Values estimated by a neural network for real and hypothetical materials:

| Formula | Symmetry | Case | Functional | Vacuum work function [eV] |
|---|---|---|---|---|
| trigonal Sc₆Ag₃Pd₁₃Pt₁₄ | P321, #150 | (101̄0) slab | ML-DFT-r2SCAN | 4.67 |
| Mg2Ir3Rh | R-3m | (0001) surface | ML-DFT-r2SCAN | 3.68 |
| rhombohedral Zr₃Ge₂N₂ | R3̄m, #166 | (101̄4) slab | ML-DFT-r2SCAN | 3.41 |
| trigonal Ni₂Si₂Al | P3̄m1, #164 | (0001) slab | ML-DFT-r2SCAN | 4.95 |
| rhombohedral ScCr₂GeS₆ | R3, #146 | (0001) slab | ML-r2SCAN+rVV10 | 5.42 |
| orthorhombic Ca₃Cu₂Al₂ | Pbcm, #57 | (1 0 0) slab | ML-r2SCAN+rVV10 | 2.82 |
| orthorhombic IrB₄ | Ccce, #68 | (0 0 1) slab | ML-DFT-r2SCAN | 5.13 |
| tetragonal FePt₉Al₂ | P4/mmm, #123 | (0 0 1) slab | ML-DFT-r2SCAN | 4.89 |